Machine-learning estimates, not calculations

Q: What does ML-estimated r2SCAN+rVV10 give for the bcc Ta (110)/cubic Nb3Ge (100) interface?
A: The interfacial work of separation is 4.29 J/m².

Task: estimate the ML-estimated r2SCAN+rVV10 result for Fm-3m MnS(100) on I4/mmm Bi2O2Se(103).
Answer: interfacial work of separation 0.7 J/m²

Task: estimate the ML-estimated r2SCAN+rVV10 result for Sr (111)/rutile-type GeO2 (100) (remark: this method failed a lab check: a work of adhesion's change between two substrates).
Answer: interfacial work of separation 2.35 J/m²

Q: What does ML-estimated r2SCAN+rVV10 give for the η′-Cu6Sn5 (100)/cubic Mo3Ga (110) interface?
A: The interfacial work of separation is 3.97 J/m².

Task: estimate the ML-estimated r2SCAN+rVV10 result for the fcc Ag (111)/paraelectric BaAl2O4 (10-10) interface (remark: this method failed a lab check: work of separation).
Answer: interfacial work of separation 0.93 J/m²

Q: What does ML-estimated r2SCAN+rVV10 give for the orthorhombic CsO (011)/tetragonal ScPO4 (110) interface?
A: The interfacial work of separation is 0.43 J/m².

Task: estimate the ML-estimated r2SCAN+rVV10 result for the fcc Cu (110)/trigonal BaMg2P2 (0001) interface (remark: this method failed a lab check: work of separation).
Answer: interfacial work of separation 1.71 J/m²

Q: What does ML-estimated r2SCAN+rVV10 give for Fm-3m CoSi2(110) on Fm-3m La(110)?
A: The interfacial work of separation is 3.66 J/m².

Q: What does ML-estimated r2SCAN+rVV10 give for Fm-3m Au(111) on Cmcm HfTe5(010)?
A: The interfacial work of separation is 0.68 J/m².

Task: estimate the ML-estimated r2SCAN+rVV10 result for the cubic Cs2TeCl6 (111)/monoclinic V2O5 (001) interface.
Answer: interfacial work of separation 0.21 J/m²

Q: What does ML-estimated r2SCAN+rVV10 give for the fcc Au (111)/hexagonal Nb3Se4 (10-10) interface?
A: The interfacial work of separation is 1.46 J/m².

Task: estimate the ML-estimated r2SCAN+rVV10 result for Cmcm CsCuO(010) on Pnma SrCaSi(100).
Answer: interfacial work of separation 0.88 J/m²

Task: estimate the ML-estimated r2SCAN+rVV10 result for the tetragonal CoSn2 (100)/orthorhombic Y4C5 (010) interface.
Answer: interfacial work of separation 2.19 J/m²

Task: estimate the ML-estimated r2SCAN+rVV10 result for the cubic ErSb (100)/zinc-blende AlSb (100) interface (remark: this method failed a lab check: work of separation).
Answer: interfacial work of separation 1.2 J/m²

Task: estimate the ML-estimated r2SCAN+rVV10 result for P63/mmc Co(0001) on Pm-3m MgAu(110).
Answer: interfacial work of separation 2.73 J/m²

Q: What does ML-estimated r2SCAN+rVV10 give for the hexagonal YCu5 (0001)/cubic BP (110) interface (remark: this method failed a lab check: work of separation)?
A: The interfacial work of separation is 2.69 J/m².

Q: What does ML-estimated r2SCAN+rVV10 give for the hexagonal Tm (0001)/rhombohedral CuGaO2 (01-12) interface (remark: this method failed a lab check: work of separation)?
A: The interfacial work of separation is 3.47 J/m².

Task: estimate the ML-estimated r2SCAN+rVV10 result for the delafossite PtCoO2 (11-20)/orthorhombic BaPd (010) interface.
Answer: interfacial work of separation 2.17 J/m²

Task: estimate the ML-estimated r2SCAN+rVV10 result for Rh(001) on PbWO4(101) (scheelite structure) (remark: this method failed a lab check: a work of adhesion's change between two substrates).
Answer: interfacial work of separation 1.05 J/m²

Q: What does ML-estimated r2SCAN+rVV10 give for Pmn21 TaIrTe4(001) on I4/mmm WSi2(001)?
A: The interfacial work of separation is 0.82 J/m².

Task: estimate the ML-estimated r2SCAN+rVV10 result for Al (111)/Sn-terminated Zr2SnC (0001) (remark: this method has passed no lab check, and failed one on pairs that react).
Answer: interfacial work of separation 1.84 J/m²

Task: estimate the ML-estimated r2SCAN+rVV10 result for the cubic YMg (111)/orthorhombic KCuO2 (110) interface (remark: this method failed a lab check: work of separation).
Answer: interfacial work of separation 3.92 J/m²

Q: What does ML-estimated r2SCAN+rVV10 give for the cubic Dy2O3 (110)/monoclinic InTaO4 (110) interface?
A: The interfacial work of separation is 2.99 J/m².

Q: What does ML-estimated r2SCAN+rVV10 give for Pm-3m Cu3Au(100) on I4/mmm CaO2(001) (remark: this method failed a lab check: work of separation)?
A: The interfacial work of separation is 3.5 J/m².